Surrogate-model predictions

Within surrogate r2SCAN+rVV10, cementite-type Cr$_{3}$C(011) on orthorhombic YFeO$_{3}$(100) (remark: this method failed a lab check: work of separation) is found to have an interfacial work of separation of 3.33 J m-2.
Within surrogate r2SCAN+rVV10, F-43m AlSb(110) on Pn-3m Cu2O(110) is found to have an interfacial work of separation of 1.77 J m-2.
Within surrogate r2SCAN+rVV10, tetragonal FePd(101) on tetragonal Ba$_{2}$ZnN$_{2}$(110) (remark: this method failed a lab check: work of separation) is found to have an interfacial work of separation of 1.57 J m-2.
Within surrogate r2SCAN+rVV10, tetragonal ZrAl$_{3}$(001) on α-BaCu$_{2}$Se$_{2}$(001) (remark: this method failed a lab check: work of separation) is found to have an interfacial work of separation of 2.06 J m-2.
Within surrogate r2SCAN+rVV10, monoclinic BiO$_{2}$(100) on rhombohedral CaPdF$_{6}$(01$\bar{1}$2) is found to have an interfacial work of separation of 0.4 J m-2.
Within surrogate r2SCAN+rVV10, rhombohedral perovskite LaCuO$_{3}$(11$\bar{2}$0) on monoclinic LaTaO$_{4}$(100) (remark: this method failed a lab check: work of separation) is found to have an interfacial work of separation of 1.47 J m-2.
cubic PrH$_{2}$(111) on face-centered cubic Pt(111) was studied in surrogate r2SCAN+rVV10, where its interfacial work of separation equals 3.58 J m-2.
Within surrogate r2SCAN+rVV10, P42/mnm MoO2(101) on P63/mmc Cd(10-11) is found to have an interfacial work of separation of 1.06 J m-2.
Mn5Si3-type Ti$_{5}$Si$_{3}$(10$\bar{1}$0) on tetragonal ZrH$_{2}$(101) was studied in surrogate r2SCAN+rVV10, where its interfacial work of separation equals 3.09 J m-2.
cubic Pd$_{16}$S$_{7}$(110) on hexagonal NaO(10$\bar{1}$0) was studied in surrogate r2SCAN+rVV10 (remark: this method failed a lab check: work of separation), where its interfacial work of separation equals 1.4 J m-2.
Cu3Au(111) on Ti-ended Ti2AlN(0001) (211 MAX structure) was studied in surrogate r2SCAN+rVV10 (remark: this method has passed no lab check, and failed one on pairs that react), where its interfacial work of separation equals 4.27 J m-2.
Within surrogate r2SCAN+rVV10, Pa-3 SrN2O6(100) on Cmce Bi2TeO6(010) is found to have an interfacial work of separation of 0.65 J m-2.
Within surrogate r2SCAN+rVV10, face-centered cubic Pb(111) on cubic GeTe(100) (remark: this method failed a lab check: work of separation) is found to have an interfacial work of separation of 0.65 J m-2.
Within surrogate r2SCAN+rVV10, bct In(101) on cubic K$_{2}$SnCl$_{6}$(111) (remark: this method failed a lab check: work of separation) is found to have an interfacial work of separation of 0.24 J m-2.
tetragonal Hf$_{5}$Te$_{4}$(110) on tetragonal Ta$_{2}$B(101) was studied in surrogate r2SCAN+rVV10, where its interfacial work of separation equals 2.55 J m-2.
Within surrogate r2SCAN+rVV10, cubic YIr$_{2}$(111) on cubic CdTe(100) (remark: this method failed a lab check: work of separation) is found to have an interfacial work of separation of 2.12 J m-2.
cubic LaMg(110) on rhombohedral KErS$_{2}$(0001) was studied in surrogate r2SCAN+rVV10 (remark: this method failed a lab check: work of separation), where its interfacial work of separation equals 0.19 J m-2.
monoclinic As$_{2}$S$_{3}$(010) on orthorhombic CaB$_{2}$O$_{4}$(001) was studied in surrogate r2SCAN+rVV10, where its interfacial work of separation equals 0.33 J m-2.
P63/mmc Ru(0001) on I4/mcm Fe2B(211) was studied in surrogate r2SCAN+rVV10, where its interfacial work of separation equals 4.79 J m-2.
Within surrogate r2SCAN+rVV10, I-42d MgSiAs2(100) on P21/c Ba2TiO4(010) is found to have an interfacial work of separation of 1.57 J m-2.
orthorhombic PtGe$_{2}$(010) on CsCl-type YAg(110) was studied in surrogate r2SCAN+rVV10, where its interfacial work of separation equals 2.47 J m-2.
tetragonal SrNb$_{4}$O$_{6}$(001) on cubic Ir$_{3}$Ge$_{7}$(110) was studied in surrogate r2SCAN+rVV10, where its interfacial work of separation equals 1.43 J m-2.
Within surrogate r2SCAN+rVV10, tetragonal Ta$_{3}$B$_{2}$(110) on cubic Ni$_{3}$Ge(111) is found to have an interfacial work of separation of 4.54 J m-2.
Within surrogate r2SCAN+rVV10, cubic AcH$_{2}$(111) on trigonal Ta$_{2}$C(01$\bar{1}$1) is found to have an interfacial work of separation of 1.86 J m-2.
Fd-3m Ca2Ta2O7(100) on Pna21 CdP2(100) was studied in surrogate r2SCAN+rVV10, where its interfacial work of separation equals 0.83 J m-2.
Within surrogate r2SCAN+rVV10, B2 NdHg(111) on orthorhombic GdAlO$_{3}$(110) (remark: this method failed a lab check: work of separation) is found to have an interfacial work of separation of 1.89 J m-2.
Within surrogate r2SCAN+rVV10, Fd-3m NdPt2 (110) deposited on Pnma LaCrO3 (100) (remark: this method failed a lab check: work of separation) is found to have an interfacial work of separation of 2.34 J m-2.
Within surrogate r2SCAN+rVV10, hexagonal TaB$_{2}$(10$\bar{1}$1) on rhombohedral RbLaSe$_{2}$(0001) (remark: this method failed a lab check: work of separation) is found to have an interfacial work of separation of 0.33 J m-2.
Within surrogate r2SCAN+rVV10, NaCl-type ThP(100) on rutile-type IrO$_{2}$(100) is found to have an interfacial work of separation of 3.3 J m-2.
Within surrogate r2SCAN+rVV10, WO$_{2}$(111) with an Y(0001) overlayer (remark: this method has passed no lab check, and failed one on pairs that react) is found to have an interfacial work of separation of 2.78 J m-2.
Within surrogate r2SCAN+rVV10, β-Co(110) on orthorhombic FeP$_{2}$(010) (remark: this method failed a lab check: work of separation) is found to have an interfacial work of separation of 3.37 J m-2.
cubic NaCl(110) on monoclinic Y$_{2}$Si$_{2}$O$_{7}$(110) was studied in surrogate r2SCAN+rVV10, where its interfacial work of separation equals 0.61 J m-2.